Estimates, from a fitted model

For each compound: ML-estimated volume per atom [Å³]; ML-estimated melting temperature [K]; ML-estimated formation enthalpy [eV/atom]; ML-estimated Vickers hardness [HV]
MgNd<sub>2</sub>CoO<sub>5</sub>: 12.16 2072 -3.03 875
Pr3ZrP5: 21.6 1991 -1.53 676
Mg<sub>6</sub>IrPdS<sub>10</sub>: 19.34 1391 -1.16 329
Ba<sub>2</sub>Cs<sub>2</sub>B<sub>10</sub>H<sub>2</sub>S<sub>19</sub>: 23.2 784 -0.87 237
BaSr<sub>3</sub>RhO<sub>6</sub>: 15.24 1863 -2.58 770
CeDyTe<sub>3</sub>: 31.9 1719 -1.64 195
Ba<sub>2</sub>Co<sub>0.7</sub>Ni<sub>0.3</sub>H<sub>6</sub>O<sub>6</sub>: 10.80 909 -1.67 233
Ca<sub>3</sub>Br: 36.3 1180 -0.93 63
MgZr<sub>2</sub>Sn: 21.7 1690 -0.46 371
LaRu<sub>2</sub>Al<sub>10</sub>: 17.20 1615 -0.47 628
Sr<sub>2</sub>CoIO<sub>3</sub>: 17.74 1590 -2.37 396
CeCuSb1.98As0.02 (P4/nmm): 24.0 1487 -0.79 288
Zr<sub>5</sub>GaSb<sub>3</sub>: 21.1 2098 -0.89 638
TmAl<sub>3</sub>H<sub>6</sub>O<sub>9</sub>: 8.01 1155 -2.41 615
Fe3H8O22: 11.25 330 -0.56 137
CrH<sub>12</sub>C<sub>4</sub>N<sub>10</sub>Cl<sub>4</sub>: 11.64 544 -0.22 132
Ag<sub>6</sub>NbP<sub>3</sub>O: 16.87 1145 -0.31 281
Sr<sub>2</sub>Nd<sub>2</sub>Cr<sub>4</sub>S<sub>11</sub>: 19.92 1669 -1.60 402
TlAg3As6Se12: 24.9 682 -0.16 84
Al<sub>3</sub>Os: 15.64 1753 -0.48 837
Na<sub>3</sub>MoBr<sub>6</sub>: 29.3 719 -1.42 65
triclinic SrH<sub>4</sub>PO<sub>5</sub>F (No. 2): 10.60 795 -2.11 184
Ca(BrO3)2: 15.42 726 -0.78 240
CdVO<sub>2.9</sub>N<sub>0.1</sub>: 12.46 1564 -2.01 691
LiCrGe<sub>1.67</sub>C<sub>0.33</sub>O<sub>6</sub>: 10.89 1474 -2.10 893
H20CuC4S2Cl2O10: 9.60 446 -0.76 133
C<sub>13</sub>H<sub>20</sub>I<sub>2</sub>O<sub>5</sub>: 10.55 395 -0.22 134
Mg<sub>3</sub>GdInS<sub>6</sub>: 21.3 1562 -1.61 300
NbO<sub>9</sub>Pr<sub>2</sub>SrV: 14.16 1793 -3.27 595
Sr<sub>4</sub>MnTl<sub>2</sub>Cu<sub>2</sub>O<sub>10</sub>: 13.78 1546 -1.96 582
OSiAs: 19.28 1080 -1.35 567
Cs<sub>3</sub>ScB<sub>2</sub>O<sub>6</sub>: 17.26 1384 -2.73 452